formula, symmetry, method, remark, maximum local moment m_max [μB]
CaSm7TiSi8Mo7, P4/nmm, ML-r²SCAN, 4f moments left out, 0.253
Li2VI4, #74, ML-r2SCAN+U, -, 2.76